Estimated by a model fitted to DFT

Crystal, Space group, Case, Theory, Result
h-BN, P63/mmc, Ti-Sb pair (Ti(B)–Sb(B)), surrogate HSE06, "pair binding energy (Fermi energy at the conduction band edge, > 0 is attractive) 0.57 eV"
zincblende GaAs, -, Be-Zn pair (Be(i)–Zn(Ga)), surrogate HSE06, "pair binding energy (Fermi energy at the valence band edge, > 0 is attractive) 0.94 eV"
cassiterite (SnO2), -, Cr-vacancy pair (Cr(i)–V(O)), ML-predicted HSE06, "pair binding energy ((V(O)–Cr(i)) (q = +4) formed from V(O) (q = +2) + Cr(i) (q = +2), > 0 is attractive) -1.03 eV"
monoclinic HfO2, -, N-Ag pair (N(i)–Ag(Hf)), ML-predicted HSE06, "pair binding energy (Fermi level at the host's own trapped hole's level, > 0 is attractive) 1 eV"
molybdenite (MoS2), P63/mmc, Y-Re pair (Y(Mo)–Re(Mo)), surrogate HSE06, "pair binding energy (neutral defects, > 0 is attractive) 1.54 eV"
Si2N2O, Cmc21, "vacancy of N next to interstitial vanadium (V, which isn't a vacancy)", ML-estimated HSE06, "pair binding energy (Fermi energy at the valence band edge, > 0 is attractive) -1.75 eV"
θ-Al2O3, C2/m, Ga on Al's site next to Re on Al's site, estimated HSE06, "pair binding energy (Fermi energy at the conduction band edge, > 0 is attractive) 0.05 eV"
wurtzite ZnO, P63mc, Zn-Ge pair (Zn(i)–Ge(Zn)), surrogate HSE06, "pair binding energy ((Ge(Zn)–Zn(i)) (q = +2) formed from Ge(Zn) (q = 0) + Zn(i) (q = +2), > 0 is attractive) 0.73 eV"